Estimates, from a fitted model

Columns: ML-estimated elastic stiffness constant C12 [GPa]; ML-estimated incompressibility [gigapascals]; ML-estimated total thermal conductivity [W/(cm K)]; ML-estimated formation enthalpy [eV/atom]
MgICl (P4/nmm): 16.2 20 0.0164 -1.73
SnB2Mo5: 150 250 0.198 -0.26